Machine-learning estimates, not calculations

| Formula | Symmetry | Case | Functional | Remark | Result |
|---|---|---|---|---|---|
| alpha-Al2O3 | R-3c | nearest-neighbor pair of interstitial copper and gallium substituting for oxygen | ML-HSE06 | shallow levels aren't counted | +1/0 level relative to the VBM 3.82 eV |
| HfZrO4 | Pc | In on Hf's site next to P on Hf's site, an ordered alloy | ML-predicted HSE06 | - | pair binding energy for a Fermi level at mid-gap 0.44 eV |
| monoclinic HfO2 | P21/c | Nb on Hf's site next to interstitial vanadium (V, which isn't a vacancy) | ML-estimated HSE06 | - | binding energy (positive if they attract) (between neutral defects) 0.64 eV |
| InGaZnO4 | P2/m | single Ta atom replacing Ga next to Y at a site normally held by Ga, an ordered alloy | ML-HSE06 | - | binding energy (positive if they attract) (Ta_Ga(+2) + Y_Ga(0) → Ta_Ga–Y_Ga(+2)) 0.19 eV |
| α-quartz SiO2 | - | Zn substituting for Si directly beside substitutional C on the Si site | surrogate HSE06 | shallow levels aren't counted | E(+1/0) − E_VBM 0.81 eV |
| diamond cubic Si | Fd-3m | first-neighbour pair formed by a single Te atom replacing Si and Cr at an interstitial site | ML-HSE06 | shallow levels aren't counted | +2/+1 level, VBM-referenced 0.47 eV |
| 4H-SiC | P63mc | Al_C substitution paired with aluminum substituting for silicon | estimated HSE06 | - | pair binding energy (Al_C(-1) + Al_Si(-1) → Al_C–Al_Si(-2)) -0.89 eV |
| wurtzite AlN | P63mc | extra Fe atom between lattice sites with P at a site normally held by Al as its nearest neighbour | ML-HSE06 | shallow levels aren't counted | (+3/+2) level measured from the valence band maximum 1.98 eV |